{"formula": "cubic CuI(100)/HfSiO4(100)", "xc": "ML-r2SCAN+rVV10 with HSE06 band edges", "barrier height for holes going from CuI to HfSiO4 [eV]": 4.30}
{"formula": "Rb2Na2RhO4", "sg": "C2/m", "xc": "ML-r2SCAN meta-GGA", "hole effective mass [m_e]": 13.6}
{"formula": "Au(111)/WO3(−101) (monoclinic tungsten trioxide type) interface", "xc": "ML-r2SCAN+rVV10 with HSE06 band edges", "n-SBH [eV]": 0.15}
{"formula": "GaN/a-ErTaO4 interface", "xc": "ML-r2SCAN with hybrid band edges", "remark": "a learned potential made the glass; this method failed a lab check; 4f levels left out", "conduction-edge offset (ErTaO4 relative to GaN) [eV]": 1.60}
{"formula": "H30C22N11", "sg": "P3m1", "xc": "ML-r2SCAN+rVV10", "heat of formation [eV/atom]": -0.06}
{"formula": "KRb2La3Zn3Te9", "sg": "C2/m", "xc": "ML-r2SCAN meta-GGA", "ε_elec from r2SCAN": 6.12}
{"formula": "NaLi11As4", "sg": "P3m1", "xc": "ML-r2SCAN+rVV10, quasi-harmonic to first order", "direction-averaged linear expansion coefficient α_L(300 K) computed with the r2SCAN functional [×10⁻⁶ K⁻¹]": 26.4}
{"formula": "SrS3", "sg": "P-421m", "case": "Br on S's site", "xc": "ML-r2SCAN with HSE06 band edges", "remark": "further charges may be stable", "transition level ε(0/+) measured from the VBM [eV]": 0.83}
{"formula": "MgSnI4(1 1 1)", "sg": "P-1", "xc": "ML-r2SCAN meta-GGA", "surface energy σ [J m-2]": 0.08}
{"formula": "Y2NiAg(1 0 0)", "sg": "P21/m", "xc": "ML-r2SCAN meta-GGA", "surface energy σ [J m-2]": 1.04}
{"formula": "P-3m1 AgScSe2(10-12) on P63/mmc GaS(0001)", "xc": "ML-r2SCAN+rVV10 with HSE06 band edges", "barrier height for holes going from AgScSe2 to GaS [eV]": 0.97}
{"formula": "SrCd2As2", "sg": "Pnma", "xc": "ML-r2SCAN meta-GGA", "conduction-band effective mass [m_e]": 0.101}